crystal, space group, system, functional, work function φ [eV]
Pt5Sn3, "C2/c, #15", (20-1) slab, ML-r2SCAN, 4.74
Hf6C2N3, P-31m, (0001) surface, ML-r2SCAN, 4.63